Neural-network predictions (not simulated directly):

crystal; symmetry; functional; maximum ρλ over the transport axes [×10⁻¹⁶ Ω m²]
Y3Dy9Pd2; Immm; ML-DFT (r2SCAN); 45